# A fitted model's guesses (not first-principles results)

We ran ML-r²SCAN on the (100) RbBiO₂ surface in Pbcm, no. 57 and found that its valence band maximum below the vacuum level is 4.76 eV.